Compound; Symmetry; Case; Functional; Remark; Result
Ca6MnO8Zn; P4/mmm, No. 123; -; ML-DFT-HSE06; -; estimated band gap Eg 3.18 eV
HfC on InAlAs2(110); -; -; ML-DFT-r2SCAN; -; interfacial energy per unit area (γ_int) 0.91 J/m²
Au2SrTe2; I4_1/amd, No. 141; neutral Vac_Au defect, Au-rich chemical potentials; ML-r2SCAN+rVV10; -; energy of formation 0.75 eV
O5Te6; C2/m, No. 12; -; ML-DFT-r2SCAN; -; E_f -0.62 eV/atom
Ga3S6Y; P3_2, No. 145; -; ML-r2SCAN+rVV10; -; bulk modulus B0 40.4 GPa
non-crystalline Mo51C49 (ρ = 2.770 g/cm³); -; -; ML-r2SCAN+rVV10; a learned potential made the glass; modulus of elasticity in tension 373 GPa
YCoSi3; P63mc; -; ML-DFT-r2SCAN; -; free-carrier plasma frequency 3.68 eV
CaCsPS4; P2_1/m, No. 11; -; ML-r2SCAN+rVV10; -; electron effective mass 0.87 m_0
Cu3Au(111)/Sr2TiO4(001) interface; -; -; ML-r2SCAN+rVV10 with HSE06 band edges; -; Schottky barrier to the conduction band 1.04 eV
AlGaN (31.25% Al)/In0.125Al0.625Ga0.25N heterojunction, pseudomorphic on AlN(0001); -; -; ML-HSE06+SOC; this method failed a lab check; valence band offset of Al0.3125Ga0.6875N with respect to In0.125Al0.625Ga0.25N -0.01 eV
NO3Tl; Pnma, No. 62; -; ML-DFT-r2SCAN; -; effective mass (holes) 3.08 m_0
LiNSn; P6_3mc, No. 186; (10-10) slab; ML-r2SCAN+rVV10; -; E_vac − E_VBM 3.80 eV
Ag6PtSc; C2/m, No. 12; -; ML-DFT-r2SCAN; -; free-carrier plasma frequency 4.95 eV
Ba3O6Y2; I4/mmm, No. 139; Hf_Y defect; an ML model of the study of a defect (r2SCAN, against HSE06's band edges); further charges may be stable; defect formation enthalpy at mid-gap EF under the growth conditions most favourable to the defect -1.54 eV
O3SnSr; R-3c, No. 167; Vac_Sr defect; ML-DFT-HSE06; further charges may be stable; transition level ε(+/0) measured from the VBM 0.69 eV
Pd4Pr3Sn4; Immm, No. 71; (001) slab; ML-DFT-r2SCAN; -; workfunction 3.37 eV
Zn2InGaO5; P63/mmc; -; ML-DFT-HSE06; -; ε_inf 3.71
PrRh3Be; Pm-3m; -; ML-DFT-r2SCAN; -; free-carrier plasma frequency 4.82 eV
In0.1875Ga0.8125As0.375Sb0.625/GaSb heterojunction, pseudomorphic on InP(001); -; -; ML-HSE06+SOC; this method failed a lab check; valence band offset of In0.1875Ga0.8125As0.375Sb0.625 with respect to GaSb -0.25 eV
AgCl6NpTl; P-31c, No. 163; -; ML-r2SCAN+U+rVV10; without LO-TO splitting; highest optical phonon frequency at Γ 290 cm-1
SeTaTi; P4/nmm, No. 129; -; ML-DFT-r2SCAN; -; E_f -0.82 eV/atom
KBr(100)/K2HgO2(001) interface; -; -; ML-r2SCAN+rVV10 with HSE06 band edges; -; valence band offset of KBr with respect to K2HgO2 -1.33 eV
KRbSb2Se10V; C2/m, No. 12; -; ML-GW (G0W0@r2SCAN); -; estimated band gap Eg 1.32 eV
Ce2In; P6_3/mmc, No. 194; -; ML-DFT-r2SCAN; -; E_f -0.39 eV/atom
1L α-In2Se3 (tetrahedral In down)/Cu(110); -; -; ML-r2SCAN+rVV10 with HSE06 band edges; this method failed a lab check; Schottky barrier to the conduction band 0.17 eV
BaO3Sn; Pnma, No. 62; pair of Ba_Sn and Sn_Ba antisite defects, charge: 0; ML-DFT-r2SCAN; -; ΔE for site exchange of a nearby atom pair 6.35 eV
La5Ir2AgSn2; P4/mbm; -; ML-DFT-r2SCAN; -; E_f -0.74 eV/atom
Ga2In2Ta; I4/mmm, No. 139; -; ML-DFT-PBEsol; -; E_f 0.02 eV/atom
AlGaN2(000-1) covered by ScAs; -; -; ML-r2SCAN with HSE06 band edges; this method failed a lab check; Schottky barrier to the conduction band 1.80 eV
non-crystalline 42TiO2·33SiO2·25MgO; -; -; ML-DFT-HSE06; a learned potential made the glass; estimated bandgap with tail states 4.32 eV
S5Tl2U2; Cmce, No. 64; -; ML-r2SCAN+rVV10; -; electron effective mass 8.0 m_0
CaZnMn3Si5O15; P-1; -; ML-r2SCAN+U; -; effective mass (holes) 15.9 m_0